Surrogate-model predictions

{"compound": "SiC", "space_group": "P63mc", "system": "O migration by the vacancy mechanism, 4H, on C's site, paired with a vacancy of C, charge -1", "method": "ML-DFT-r2SCAN", "migration barrier [eV]": 3.44}